Q: What does ML-r²SCAN give for LiRaYO$_3$ (space group Cmcm)?
A: The hole effective mass m$_p$* is 2.22 m_0.

Q: What does ML-r²SCAN give for K$_3$H$_2$F (space group P$\bar{3}$m1)?
A: The hole effective mass m$_p$* is 3.9 m_0.

Q: What does ML-r2SCAN+rVV10 give for Cs2HgTeSe (space group P21/m)?
A: The hole effective mass m$_p$* is 0.85 m_0.

Task: estimate the ML-r2SCAN+U result for CuCrV$_4$O$_{12}$ (space group C2).
Answer: hole effective mass m$_p$* 11.7 m_0

Q: What does ML-r²SCAN give for ZrO(SeO3) (space group P21/m)?
A: The hole effective mass m$_p$* is 2.17 m_0.

Task: estimate the ML-r²SCAN result for Be$_2$GaPN$_4$ (space group Pnma).
Answer: hole effective mass m$_p$* 1.35 m_0

Q: What does ML-r²SCAN give for Rb$_3$SiPo$_3$ (space group C2/m)?
A: The hole effective mass m$_p$* is 1.10 m_0.

Task: estimate the ML-r²SCAN result for Cs$_3$Ba$_2$BiO$_6$ (space group C2/m).
Answer: hole effective mass m$_p$* 3.3 m_0

Q: What does ML-r²SCAN give for BaVReO7 (space group P21)?
A: The hole effective mass m$_p$* is 13.5 m_0.

Q: What does ML-r²SCAN give for Rb3CdB5O10 (space group P63/m)?
A: The hole effective mass m$_p$* is 4.8 m_0.

Q: What does ML-r2SCAN+U give for NiGe$_2$O$_6$ (space group P4$_2$/mnm)?
A: The hole effective mass m$_p$* is 1.78 m_0.

Task: estimate the ML-r²SCAN result for NbBiO$_4$ (space group P2$_1$).
Answer: hole effective mass m$_p$* 2.75 m_0

Q: What does ML-r2SCAN+rVV10 give for Li$_2$GeTe$_3$ (space group Cmc2$_1$)?
A: The hole effective mass m$_p$* is 0.77 m_0.

Task: estimate the ML-r²SCAN result for Mg3In6P8 (space group P4332).
Answer: hole effective mass m$_p$* 1.17 m_0

Task: estimate the ML-r²SCAN result for Mn$_3$B$_6$O$_{14}$ (space group P1).
Answer: hole effective mass m$_p$* 8.1 m_0

Task: estimate the ML-r²SCAN result for ScGa$_3$O$_6$ (space group R3m).
Answer: hole effective mass m$_p$* 3.3 m_0